Machine-learning estimates, not calculations

{"formula": "BiI3 (0001)/GaSe (0001) (P63/mmc) junction", "xc": "estimated r2SCAN+rVV10", "interface separation energy [J/m²]": 0.2}
{"formula": "Pd (111)/Ni (100) junction", "xc": "estimated r2SCAN+rVV10", "interface separation energy [J/m²]": 4.41}
{"formula": "Ta2N (10-10)/fcc Co (110) junction", "xc": "estimated r2SCAN+rVV10", "interface separation energy [J/m²]": 3.93}
{"formula": "ScB12 (100)/ZnSiN2 (010) junction", "xc": "estimated r2SCAN+rVV10", "remark": "this method failed a lab check: work of separation", "interface separation energy [J/m²]": 3.67}
{"formula": "ScPt (111)/RbTmO2 (10-11) junction", "xc": "estimated r2SCAN+rVV10", "remark": "this method failed a lab check: work of separation", "interface separation energy [J/m²]": 1.43}
{"formula": "Mg (0001)/NaScO2 (10-14) junction", "xc": "estimated r2SCAN+rVV10", "remark": "this method failed a lab check: work of separation", "interface separation energy [J/m²]": 0.43}
{"formula": "Ti2O3 (0001)/PdAs2 (100) junction", "xc": "estimated r2SCAN+rVV10", "interface separation energy [J/m²]": 2.13}
{"formula": "InSb (100)/MgO (100) junction", "xc": "estimated r2SCAN+rVV10", "interface separation energy [J/m²]": 0.42}
{"formula": "Pm-3m CuAu3(100) on F-43m NbRuSb(110)", "xc": "estimated r2SCAN+rVV10", "remark": "this method failed a lab check: work of separation", "interface separation energy [J/m²]": 2.77}
{"formula": "TmAu (110)/Zr (10-10) junction", "xc": "estimated r2SCAN+rVV10", "interface separation energy [J/m²]": 2.75}
{"formula": "Ir2P (100)/SrMg (100) junction", "xc": "estimated r2SCAN+rVV10", "interface separation energy [J/m²]": 3.68}
{"formula": "P-421c Pd4S(110) on Pnma PdGe(011)", "xc": "estimated r2SCAN+rVV10", "interface separation energy [J/m²]": 3.2}